# Approximate values from a learned model for real and hypothetical materials (not first-principles results)

* YTe on AlN(0001): ML-r²SCAN with HSE06 band edges (remark: this method failed a lab check) electron Schottky barrier 1.15 eV